Surrogate-model predictions

surrogate hybrid DFT (HSE06) gives a H–K defect pair (H_i–K_i) in ZnO a binding energy E_b for neutral defects (positive = bound) of -0.33 eV.
estimated hybrid DFT (HSE06) gives a Cr–Na defect pair (Cr_i–Na_i) in anatase TiO2 a binding energy E_b for (Cr_i–Na_i)⁵⁺ formed from Cr_i⁴⁺ + Na_i⁺ (positive = bound) of -0.18 eV.